Machine-learning estimates, not calculations

formula; symmetry; system; functional; remark; result
zinc-blende ZnSe; -; nearest-neighbour pair of Zr substituting for Zn and the F interstitial; surrogate HSE06; shallow levels aren't counted; transition level above valence band (+1/0) 2.21 eV
monoclinic HfO2; -; interstitial C next to interstitial Co; ML-HSE06; shallow levels aren't counted; thermodynamic charge transition level (-3/-4) from the valence band 5.59 eV
In2O3; -; Mo atom at an interstitial site carrying total charge +3, bixbyite; estimated r2SCAN; -; rate-limiting migration barrier 1.76 eV
4H-SiC; P63mc; B_Si substitution next to a Mn_i interstitial; surrogate HSE06; -; binding energy (positive if they attract) (between neutral defects) 3.61 eV
theta-Al2O3; -; B atom occupying an Al site paired with Cu substituting for Al; ML-predicted HSE06; shallow levels aren't counted; transition level above valence band (+1/0) 0.65 eV
bulk 2H-WS2; -; Mo replacing a W atom next to substitutional Sn on the W sublattice; estimated HSE06; -; defect-pair binding energy for Mo_W(0) + Sn_W(-1) → Mo_W–Sn_W(-1) -0.16 eV
HfZrO4; Pc; Si substituting for Zr directly beside Al substituting for Hf, an ordered alloy; ML-HSE06; -; charge-conserving binding energy for Al_Hf(0) + Si_Zr(+1) → Al_Hf–Si_Zr(+1) 0.59 eV
β-Ga2O3; C2/m; Mo on Ga's site next to interstitial vanadium (V, which isn't a vacancy); ML-estimated HSE06; -; complex binding energy (Mo_Ga²⁺ + vanadiumᵢ²⁺ → (Mo_Ga–vanadiumᵢ)⁴⁺, positive if bound) -1.17 eV
monoclinic ZrO2; -; nearest-neighbor pair of a Cu atom at an interstitial site and a V_Zr vacancy; estimated HSE06; shallow levels aren't counted; E_C − ε(-2/-3) 1.7 eV
quartz-type GeO2; -; complex of the O vacancy and Ge on the O sublattice at nearest-neighbour separation; ML-predicted HSE06; shallow levels aren't counted; E_C − ε(0/-1) 1.2 eV
wurtzite AlN; P63mc; first-neighbour pair formed by the H interstitial and a single Ti atom replacing Al; ML-HSE06; -; fixed-charge binding energy for Ti_Al(-1) + H_i(-1) → Ti_Al–H_i(-2) 0.02 eV
fluorite CaF2; -; V_F-Cu_i pair; ML-estimated HSE06; shallow levels aren't counted; +2/+1 level below the conduction band minimum 3.07 eV